Machine-learning estimates, not calculations

Within ML-DFT-HSE06, the La_{Hf}-Te_{O} associate in HfO2 in Pca21, orthorhombic is found to have a complex binding energy (energy cost of separating the pair) for (La_{Hf}-Te_{O}) (q = +5) formed from La_{Hf} (q = -1) + Te_{O} (q = +6) of 1.67 eV.

Within ML-predicted DFT-HSE06, S on Mo's site next to Ta on Mo's site in 2H-MoS2 in P63/mmc is found to have a complex binding energy (energy cost of separating the pair) for (S_{Mo}-Ta_{Mo}) (q = -2) formed from S_{Mo} (q = -1) + Ta_{Mo} (q = -1) of -0.24 eV.